Predictions of a model fitted to DFT for materials that may not exist (not simulated directly)

When triclinic magnesium pyroborate [P1] is calculated with ML-r2SCAN meta-GGA, the elastic stiffness C13 is 75 GPa.
When orthorhombic Ni3Ti2O7 [Cmc21] is calculated with ML-r2SCAN+U, the elastic stiffness C13 is 145 GPa.
When rhombohedral C26H22Bi2Cl6S4 [R3] is calculated with ML-r2SCAN+rVV10, the elastic stiffness C13 is 9 GPa.
When orthorhombic CrPt5 [Cmmm] is calculated with ML-r2SCAN meta-GGA, the elastic stiffness C13 is 204 GPa.
We ran ML-r2SCAN meta-GGA on orthorhombic TaNiGaPt [Pmmm] and found that its elastic stiffness C13 is 188 GPa.
We ran ML-r2SCAN meta-GGA on trigonal InSb2Te [P-3m1] and found that its elastic stiffness C13 is 15 GPa.
We ran ML-r2SCAN+U on monoclinic Mn3Fe(AsO4)4 [Pm] and found that its elastic stiffness C13 is 37 GPa.
When monoclinic Sr2In2Ba [C2/c] is calculated with ML-r2SCAN meta-GGA, the elastic stiffness C13 is 15 GPa.
We ran ML-r2SCAN+rVV10 on trigonal Hg2In2Te [P-3c1] and found that its elastic stiffness C13 is 32 GPa.
We ran ML-r2SCAN+rVV10 on trigonal rhodium ditelluride [P-3m1] and found that its elastic stiffness C13 is 40 GPa.
We ran ML-r2SCAN meta-GGA on Sr2ZnO3 [Immm] and found that its elastic stiffness C13 is 62 GPa.
When rhombohedral CuAlBi2 [R3m] is calculated with ML-r2SCAN+rVV10, the elastic stiffness C13 is 32 GPa.
We ran ML-r2SCAN meta-GGA on orthorhombic Sr3YB24 [Cmmm] and found that its elastic stiffness C13 is 28 GPa.
We ran ML-r2SCAN meta-GGA on gruzdevite (Cu6Hg3Sb4S12) and found that its elastic stiffness C13 is 41 GPa.
When tetragonal MgGe3P2 [I-4m2] is calculated with ML-r2SCAN+rVV10, the elastic stiffness C13 is 47 GPa.
We ran ML-r2SCAN meta-GGA on tetragonal Ni5Zn2Al [I4/mmm] and found that its elastic stiffness C13 is 170 GPa.